Estimated by a model fitted to DFT

[ML-r2SCAN+rVV10] P6222 NbSi2(10-10) on Pm-3m HoTl(111): work of separation (WoS) = 2.7 J m⁻²
[ML-r2SCAN+rVV10] P-3m1 platinum ditelluride (0001) with a Pm-3m TmTl(110) overlayer: work of separation (WoS) = 1.4 J m⁻²
[ML-r2SCAN+rVV10] P4132 Mo3Al2C(100) on Fm-3m Co(100): work of separation (WoS) = 4.4 J m⁻²
[ML-r2SCAN+rVV10] Fm-3m manganese sulfide (100) with an I4/mmm indium(001) overlayer (remark: this method failed a lab check: work of separation): work of separation (WoS) = 0.6 J m⁻²
[ML-r2SCAN+rVV10] Pmc21 AlInN2(010) [wurtzite (10-10)] with a Pnma palladium monosilicide (101) overlayer (remark: this method failed a lab check: work of separation): work of separation (WoS) = 2.3 J m⁻²
[ML-r2SCAN+rVV10] Pnma dicalcium stannide (100) with a Fm-3m aluminum(111) overlayer (remark: this method failed a lab check: work of separation): work of separation (WoS) = 1.1 J m⁻²
[ML-r2SCAN+rVV10] F-43m CdSe(100) on Fm-3m MgO(100): work of separation (WoS) = 0.6 J m⁻²
[ML-r2SCAN+rVV10] P63/mmc lanthanum(0001) with an I4/mmm TaNi2(112) overlayer: work of separation (WoS) = 3.5 J m⁻²
[ML-r2SCAN+rVV10] I41md NbAs(001) on Cmcm YSi(010): work of separation (WoS) = 2.6 J m⁻²
[ML-r2SCAN+rVV10] Cmcm Hf3AlN(010) on P-3m1 Ta2C(01-11): work of separation (WoS) = 4 J m⁻²
[ML-r2SCAN+rVV10] Pnma sodium magnesium fluoride (010) with a P63/mmc magnesium(0001) overlayer (remark: this method failed a lab check: work of separation): work of separation (WoS) = 0.4 J m⁻²
[ML-r2SCAN+rVV10] C2/m tantalum ditelluride (20-1) with an I4/mcm Pt3Ge(101) overlayer: work of separation (WoS) = 1.2 J m⁻²
[ML-r2SCAN+rVV10] P42/mnm IrO2(100) on Im-3m W(100): work of separation (WoS) = 5.5 J m⁻²
[ML-r2SCAN+rVV10] R-3m strontium nitride iodide (0001) with a Fm-3m dirhodium phosphide (111) overlayer (remark: this method failed a lab check: work of separation): work of separation (WoS) = 0.4 J m⁻²
[ML-r2SCAN+rVV10] Ca(001) on YAlO3(001) (orthorhombic perovskite structure) (remark: this method failed a lab check: a work of adhesion's change between two substrates): interfacial cleavage energy = 1.2 J m⁻²
[ML-r2SCAN+rVV10] Pm-3m trinickel silicide (111) with a P63/mcm pentatitanium trisilicide (0001) overlayer: work of separation (WoS) = 3.8 J m⁻²
[ML-r2SCAN+rVV10] I41/a calcium molybdate (001) with a Pm-3m VRh3(100) overlayer (remark: this method failed a lab check: work of separation): work of separation (WoS) = 2.1 J m⁻²
[ML-r2SCAN+rVV10] P3221 SiO2(10-10) on C2/c Ta2O5(100): work of separation (WoS) = 3.4 J m⁻²
[ML-r2SCAN+rVV10] Fd-3m LaPt2(100) with a Pbam Ru5Si3(010) overlayer: work of separation (WoS) = 3.4 J m⁻²
[ML-r2SCAN+rVV10] P6/mmm CoSn(10-10) with an I4/mcm dihafnium silicide (101) overlayer: work of separation (WoS) = 3.4 J m⁻²
[ML-r2SCAN+rVV10] I4/mmm indium(101) with a P-3m1 platinum ditelluride (0001) overlayer: work of separation (WoS) = 0.6 J m⁻²
[ML-r2SCAN+rVV10] I41/a SrZnF4(001) with a Fm-3m rhodium(110) overlayer (remark: this method failed a lab check: work of separation): work of separation (WoS) = 0.8 J m⁻²
[ML-r2SCAN+rVV10] Fdd2 Ba3P4(110) with a R-3m Ti8C5(01-12) overlayer (remark: this method failed a lab check: work of separation): work of separation (WoS) = 1.8 J m⁻²
[ML-r2SCAN+rVV10] Pm-3m YZn(110) on P6/mmm LaCu2(10-11): work of separation (WoS) = 2.1 J m⁻²
[ML-r2SCAN+rVV10] Pm-3m ScRh3(100) on I-42d ZnGeP2(110) (remark: this method failed a lab check: work of separation): work of separation (WoS) = 4 J m⁻²
[ML-r2SCAN+rVV10] I41md niobium phosphide (101) with a Fm-3m zirconium nitride (100) overlayer: work of separation (WoS) = 2.2 J m⁻²
[ML-r2SCAN+rVV10] Fm-3m HoN(100) on P42/mmc PtS(101): work of separation (WoS) = 1.8 J m⁻²
[ML-r2SCAN+rVV10] Al-terminated lithium aluminate (101)/Cu3Au(111) interface (remark: this method failed a lab check: a work of adhesion's change between two substrates): interfacial cleavage energy = 1.1 J m⁻²
[ML-r2SCAN+rVV10] Fddd scandium(III) telluride (001) with a Fm-3m lead(100) overlayer (remark: this method failed a lab check: work of separation): work of separation (WoS) = 0.5 J m⁻²
[ML-r2SCAN+rVV10] R-3m CdCl2(0001) on R-3m AgScO2(01-12): work of separation (WoS) = 0.4 J m⁻²
[ML-r2SCAN+rVV10] P4/nmm lanthanum copper oxysulfide (102) with an I4/mcm Cr5B3(001) overlayer (remark: this method failed a lab check: work of separation): work of separation (WoS) = 2.3 J m⁻²
[ML-r2SCAN+rVV10] sodium tantalate (001)/osmium(0001) interface (remark: this method failed a lab check: a work of adhesion's change between two substrates): interfacial cleavage energy = 1.1 J m⁻²